## orthorhombic Hf4 O24 Sn7 Ti1 (No. 31)
ML-r²SCAN+rVV10 results
remark: without LO-TO splitting
top optical phonon: 789 cm-1

## tetragonal Al1 K1 Te2 (No. 122)
ML-r2SCAN results
electronic permittivity: 5.17

## monoclinic K2 O6 Pu1 Tl3(001) slab (No. 12), from the bulk band edges
ML-HSE06 results
ionization energy: 4.49 eV

## Dy₂O₃(110)/GaSb(111)A heterointerface
ML-r²SCAN+rVV10 with HSE06 band edges results
remark: 4f levels left out
valence offset (film less substrate): -3.65 eV

## MgSc2S4 (Pbam), neutral S vacancy, S-rich
ML-r2SCAN results
defect formation energy: 4.01 eV

## rhombohedral Pt2 Rh1 (No. 160)
ML-HSE06 results
estimated band gap: 0.00 eV

## monoclinic B2 Ca1 O6 Sr2 (No. 12)
ML-r2SCAN results
energy of formation: -3.11 eV/atom

## Ti(101̄0) on a BiF₃(010) substrate
ML-r²SCAN+rVV10 with HSE06 band edges results
remark: this method failed a lab check
electron barrier: 1.60 eV

## triclinic Ca2 Ga20 La6 Ni3 Rh9 (No. 1)
ML-r2SCAN results
energy of formation: -0.74 eV/atom

## rhombohedral Co3 Ni1 Pb6 Se6(022̄1) slab (No. 148)
ML-r2SCAN results
work function: 4.35 eV

## ZnSe/InP on InAs(001)
ML-HSE06 + SOC results
remark: this method failed a lab check
hole barrier from the first layer into the second: -0.22 eV

## monoclinic B1 Cs1 Hg1 Se3 (No. 15)
ML-r2SCAN results
estimated band gap: 1.95 eV

## cubic Rh (rhodium) (No. 225), isolated Mn impurity
ML-r2SCAN results
heat of solution from its element: -0.84 eV

## Si2Sb5Te2P3Pb3 (P21/c), Pb vacancy
ML-HSE06 results
remark: further charges may be stable
transition level above valence band (0/-1): 0.02 eV

## tetragonal Sc1 Si7(116) slab (No. 139)
ML-r2SCAN results
work function: 4.45 eV

## interface of Al₀.₂₅In₀.₇₅As with AlSb₀.₄₃₇₅As₀.₅₆₂₅ (substrate: InP(001))
ML-HSE06 + SOC results
remark: this method failed a lab check
hole barrier from the first layer into the second: 0.00 eV

## CaCuGe3 (Pm-3n), Ca and Cu on each other's sites, charge: 0
ML-r2SCAN results
energy to exchange two nearby atoms: 2.26 eV

## triclinic F7 Na2 Os1(201̄) slab (No. 1), from the bulk band edges
ML-HSE06 results
ionization energy: 9.01 eV

## tetragonal Al5 Mn4 Sn1 (No. 129)
ML-r2SCAN results
energy of formation: -0.18 eV/atom

## a-Hf₀.₇Sn₀.₃O₂/1L-MoSe₂
ML-r²SCAN with hybrid band edges results
remark: a learned potential made the glass; this method failed a lab check
electron barrier: 0.57 eV

## monoclinic As1 Pd8 Si2 (No. 12)
ML-r2SCAN results
plasma frequency: 4.49 eV

## tetragonal Ag3 Cu21 Fe7 N1 V24 (No. 82)
ML-r2SCAN results
energy of formation: -0.01 eV/atom

## monoclinic Cu1 Rb1 Te3 Zr1 (No. 11), V_Te defect
ML-r²SCAN with HSE06 band edges results
remark: further charges may be stable
transition level above valence band (0/-1): 0.58 eV